Estimated by a model fitted to DFT

With ML-predicted HSE06 hybrid DFT, we obtain for Na_{Hf}–V_{O} in HfO₂ (hafnia) (Pca2₁, orthorhombic) (remark: shallow levels aren't counted) a (2-/3-) triple acceptor level above the valence band of 5.04 eV.
Calculations on B on Al's site next to Sn on Al's site in alpha-Al2O3 (R-3c) with ML-predicted HSE06 hybrid DFT (remark: shallow levels aren't counted) yield a (2+/+) double donor level above the valence band of 0.39 eV.